Estimated by a model fitted to DFT

surrogate r²SCAN+rVV10 run on Fm-3m TiN(100) on R-3m Ca2PI(10-14) (remark: this method failed a lab check: work of separation) finished: work of interfacial separation = 0.58 J m-2
surrogate r²SCAN+rVV10 run on cubic TiTc(100) grown on monoclinic Ti8Se3(20-1) finished: work of interfacial separation = 5.76 J m-2
surrogate r²SCAN+rVV10 run on cubic TbAs(100) grown on tetragonal HfH2(101) finished: work of interfacial separation = 1.48 J m-2
surrogate r²SCAN+rVV10 run on cubic TiW(100) [bcc (100)] grown on cubic ScNiSb(100) (remark: this method failed a lab check: work of separation) finished: work of interfacial separation = 3 J m-2
surrogate r²SCAN+rVV10 run on cubic NiAl(110) grown on orthorhombic CoGe2(111) finished: work of interfacial separation = 2.35 J m-2
surrogate r²SCAN+rVV10 run on orthorhombic TiB(101) grown on cubic PrMg2(111) finished: work of interfacial separation = 2.85 J m-2
surrogate r²SCAN+rVV10 run on orthorhombic SrRuO3(010) grown on tetragonal Si3Ge(210) [diamond structure (310)] (remark: this method failed a lab check: work of separation) finished: work of interfacial separation = 2.59 J m-2
surrogate r²SCAN+rVV10 run on I41/amd Sn(110) on I41/amd Mo2N(100) finished: work of interfacial separation = 2.24 J m-2
surrogate r²SCAN+rVV10 run on CuZn(110) bonded to NiSi2(111) (remark: this method has passed no lab check, and failed one on pairs that react) finished: work of separation (WoS) = 2.46 J m-2
surrogate r²SCAN+rVV10 run on orthorhombic FeB(210) grown on rhombohedral NaInS2(10-14) (remark: this method failed a lab check: work of separation) finished: work of interfacial separation = 0.94 J m-2
surrogate r²SCAN+rVV10 run on cubic RuAl(110) grown on cubic Nb(110) finished: work of interfacial separation = 4.74 J m-2
surrogate r²SCAN+rVV10 run on cubic TaIr3(100) grown on monoclinic TaAs2(20-1) finished: work of interfacial separation = 3.67 J m-2
surrogate r²SCAN+rVV10 run on cubic TaC(100) grown on triclinic Ca2V2O7(101) (remark: this method failed a lab check: work of separation) finished: work of interfacial separation = 1.1 J m-2
surrogate r²SCAN+rVV10 run on cubic Al(111) grown on hexagonal Zr(10-10) finished: work of interfacial separation = 3.12 J m-2
surrogate r²SCAN+rVV10 run on cubic La(111) grown on tetragonal In(110) finished: work of interfacial separation = 2.02 J m-2
surrogate r²SCAN+rVV10 run on Rh(001) bonded to TaN-terminated Ta2N(11−21) (remark: this method has passed no lab check, and failed one on pairs that react) finished: work of separation (WoS) = 5.67 J m-2
surrogate r²SCAN+rVV10 run on P63/mmc InSe(0001) on Pnma BaCO3(100) finished: work of interfacial separation = 0.24 J m-2
surrogate r²SCAN+rVV10 run on orthorhombic YGe3(001) grown on orthorhombic Na2PtO2(011) (remark: this method failed a lab check: work of separation) finished: work of interfacial separation = 0.84 J m-2
surrogate r²SCAN+rVV10 run on rhombohedral Sb2Te2Se(0001) grown on cubic ZrCoBi(110) finished: work of interfacial separation = 0.91 J m-2
surrogate r²SCAN+rVV10 run on cubic CoAl(111) grown on monoclinic Al2O3(100) (remark: this method failed a lab check: work of separation) finished: work of interfacial separation = 0.95 J m-2
surrogate r²SCAN+rVV10 run on cubic ThO2(111) grown on rhombohedral RbErO2(0001) finished: work of interfacial separation = 0.19 J m-2
surrogate r²SCAN+rVV10 run on rhombohedral UO2F2(0001) grown on cubic C(111) finished: work of interfacial separation = 1.09 J m-2
surrogate r²SCAN+rVV10 run on cubic PaIr3(110) grown on monoclinic TiS3(001) (remark: this method failed a lab check: work of separation) finished: work of interfacial separation = 2.26 J m-2
surrogate r²SCAN+rVV10 run on orthorhombic CrB4(001) grown on cubic ZrW2(111) finished: work of interfacial separation = 5.67 J m-2
surrogate r²SCAN+rVV10 run on Ir(111) bonded to Mo-terminated MoB2(0001) (remark: this method has passed no lab check, and failed one on pairs that react) finished: work of separation (WoS) = 5.53 J m-2
surrogate r²SCAN+rVV10 run on tetragonal MnPd(001) grown on monoclinic HfTe3(001) finished: work of interfacial separation = 1.96 J m-2
surrogate r²SCAN+rVV10 run on tetragonal ZnIn2Te4(100) grown on tetragonal Cu2HgSiTe4(001) finished: work of interfacial separation = 0.49 J m-2
surrogate r²SCAN+rVV10 run on cubic Cu(100) grown on tetragonal LaOCl(001) (remark: this method failed a lab check: work of separation) finished: work of interfacial separation = 0.49 J m-2
surrogate r²SCAN+rVV10 run on hexagonal Zn(0001) grown on cubic SrF2(110) (remark: this method failed a lab check: work of separation) finished: work of interfacial separation = 0.37 J m-2
surrogate r²SCAN+rVV10 run on Na(110) bonded to tetragonal zirconia-type HfO2(001) (remark: this method failed a lab check: a work of adhesion's change between two substrates) finished: work of separation (WoS) = 0.76 J m-2
surrogate r²SCAN+rVV10 run on tetragonal Sn(110) grown on tetragonal La2O2Te(101) (remark: this method failed a lab check: work of separation) finished: work of interfacial separation = 0.55 J m-2
surrogate r²SCAN+rVV10 run on cubic Bi4Ge3O12(110) grown on tetragonal SrHCl(001) finished: work of interfacial separation = 0.45 J m-2